These calculated values have been blurred a little, so none is exact

| compound | symmetry | system | theory | remark | result |
|---|---|---|---|---|---|
| β-Ga2O3 | - | Cu interstitial carrying total charge +2, unpaired electrons: 1 | approximate r2SCAN | - | migration barrier (along [0 1 0]) 0.05 eV |
| SiC | F-43m | Al on Si moving with a neighbouring V_Si with charge -2, 3C, unpaired electrons: 3 | approximate r2SCAN | The lowest form has the vacancy as far from the guest as the definition allows, so they may repel, and be kept together only by the definition; If the spin changes on the way, to 1 unpaired electrons, the barrier in r2SCAN could be as low as 3.68 eV; If the spin changes on the way, to 1 unpaired electrons, the barrier in HSE06 could be as low as 3.61 eV | migration enthalpy (in all three dimensions) 4.16 eV |
| wurtzite BeO | - | Si on interstitial sites [+4] | approximate r2SCAN | In r2SCAN another form that isn't compact lies up to 0.5 eV below the one that the barrier counts from | migration barrier (within the (0 0 1) plane) 2.44 eV |
| AlN | P63mc | Al-site Ca with an adjacent Al vacancy, q = -4, wurtzite | approximate HSE06 | The guest and the vacancy have formal charges of one sign, so they may repel, and be kept together only by the definition | migration enthalpy (within the (0 0 1) plane) 2.84 eV |